At the ML-r2SCAN+rVV10 level, cubic ordered Y2Sb0.5As0.5Bi in P-43m, #215 shows an elastic constant C44 of 37 GPa. At the ML-r2SCAN level, orthorhombic La3Ba2Zn2 in Cmmm, #65 shows a maximum ρλ over the transport axes of 47 ×10⁻¹⁶ Ω m². According to ML-r2SCAN, monoclinic BaAg2SnF8 in P2/m, #10 has a predicted smallest valence-to-conduction band separation at the same k-point of 2.0 eV. According to ML-r2SCAN+rVV10, the HfS3(001)/As2Se3(010) interface has a shortest film–substrate distance of 3.4 Å. According to ML-r2SCAN+rVV10 shifted to the HSE06 gap, In3AlSe4 in I-42m has an ideal solar cell efficiency η (thickness L = 0.5 μm, direct absorption) of 11 %. At the ML-r2SCAN+U level, orthorhombic RaCr2O4 in Pmmn, #59 (calculated at 300 K) shows a lattice thermal diffusivity of 7 mm²/s. According to ML-r2SCAN + SOC, orthorhombic CaMgTe2 in Pnma, #62 has a valence-band spin-splitting constant of 0.000 eV Å. At the ML-r2SCAN level, tetragonal K3Sr7GdSnB8O24 in P4bm, #100 (calculated at 300 K) shows a constant-volume heat capacity of 2.2 MJ/(m³ K).